Machine-learning estimates, not calculations

Calculations on the fcc Cu(110)/tetragonal CuGaSe2(110) interface with ML-predicted r2SCAN+rVV10 (remark: this method failed a lab check: work of separation) yield a work of separation of 1.55 J/m².

Calculations on P42/mnm ZnF2(100) on P212121 ZnO2H2(001) with ML-predicted r2SCAN+rVV10 yield a work of separation of 1.21 J/m².

With ML-predicted r2SCAN+rVV10, we obtain for the orthorhombic LaFeO3(100)/zinc-blende AlSb(110) interface a work of separation of 1.2 J/m².

With ML-predicted r2SCAN+rVV10, we obtain for the cubic CaTe(100)/cubic BAs(100) interface a work of separation of 0.54 J/m².

Calculations on Pm-3m VIr3(111) on P-3m1 SrZn2P2(0001) with ML-predicted r2SCAN+rVV10 (remark: this method failed a lab check: work of separation) yield a work of separation of 2.29 J/m².

With ML-predicted r2SCAN+rVV10, we obtain for the bcc Nb(111)/cubic C(100) interface (remark: this method failed a lab check: work of separation) a work of separation of 5.52 J/m².

With ML-predicted r2SCAN+rVV10, we obtain for the trigonal PtSe2(0001)/hexagonal LaGa2(10-11) interface a work of separation of 1.04 J/m².

With ML-predicted r2SCAN+rVV10, we obtain for Rh(001) on a Mg-ended KMgF3(001) substrate (remark: this method failed a lab check: a work of adhesion's change between two substrates) a work of separation of 0.65 J/m².

With ML-predicted r2SCAN+rVV10, we obtain for the cubic YH2(110)/cubic LiBr(110) interface (remark: this method failed a lab check: work of separation) a work of separation of 0.83 J/m².

Calculations on the tetragonal ZnGa2Se4(100)/chalcopyrite CaGeN2(001) interface with ML-predicted r2SCAN+rVV10 yield a work of separation of 1.31 J/m².

With ML-predicted r2SCAN+rVV10, we obtain for the tetragonal CrO2(100)/tetragonal Ta3B2(110) interface a work of separation of 3.75 J/m².

With ML-predicted r2SCAN+rVV10, we obtain for the fcc Rh(111)/fcc Ac(111) interface a work of separation of 3.89 J/m².

With ML-predicted r2SCAN+rVV10, we obtain for Ca(111) on a ReB2(10−10) substrate (remark: this method has passed no lab check, and failed one on pairs that react) a work of separation of 2.9 J/m².

With ML-predicted r2SCAN+rVV10, we obtain for the tetragonal TaTe4(110)/rhombohedral CdCl2(0001) interface (remark: this method failed a lab check: work of separation) a work of separation of 0.18 J/m².

Calculations on the cubic YZn(110)/cubic AgSbF6(110) interface with ML-predicted r2SCAN+rVV10 (remark: this method failed a lab check: work of separation) yield a work of separation of 4.62 J/m².

Calculations on the orthorhombic GeAsSe(001)/rock-salt HoN(100) interface with ML-predicted r2SCAN+rVV10 yield a work of separation of 0.44 J/m².

Calculations on Pnma TiSi(110) on Pm-3m SrMg(110) with ML-predicted r2SCAN+rVV10 yield a work of separation of 1.76 J/m².

With ML-predicted r2SCAN+rVV10, we obtain for Pm-3m TiRe(110) on Cmcm ScSi(111) a work of separation of 4.31 J/m².

With ML-predicted r2SCAN+rVV10, we obtain for the hexagonal NbN(10-12)/cubic SrMg(111) interface a work of separation of 2.71 J/m².

With ML-predicted r2SCAN+rVV10, we obtain for R-3c LaCuO3(11-20) on P6/mmm ThNi2(10-11) a work of separation of 4.29 J/m².

Calculations on the cubic SrPd2(111)/cubic SrCl2(110) interface with ML-predicted r2SCAN+rVV10 (remark: this method failed a lab check: work of separation) yield a work of separation of 0.75 J/m².

Calculations on Li(110) on a SrF2(111) substrate with ML-predicted r2SCAN+rVV10 (remark: this method failed a lab check: a work of adhesion's change between two substrates) yield a work of separation of 0.52 J/m².

Calculations on the fluorite-type PtIn2(110)/FeB-type ZrGe(010) interface with ML-predicted r2SCAN+rVV10 yield a work of separation of 2.12 J/m².

With ML-predicted r2SCAN+rVV10, we obtain for P4/mmm NbIr(100) on P42/mnm TaO2(110) a work of separation of 2.51 J/m².